# Predictions of a model fitted to DFT for possibly hypothetical materials

When Pb3In2S6 (C2/m) is calculated with ML-r2SCAN+rVV10, the shear modulus is 26 GPa.